# Approximate values from a learned model for materials that may not exist (not first-principles results)

With ML-DD-RSH-CAM, we obtain for a Te-on-Mg substitution (Te_{Mg}) in tetragonal Al2MgN4Si [I-42m] (remark: further charges may be stable) a (-1/0) level relative to the valence band maximum of 4.77 eV.